Machine-learning estimates, not calculations

formula & functional & work per unit area to separate the interface into two free surfaces [J m-2] \\
\hline
Fd-3m NdMg2(110) on I4/m Nb5Te4(110) & ML-predicted r²SCAN+rVV10 & 1.41 \\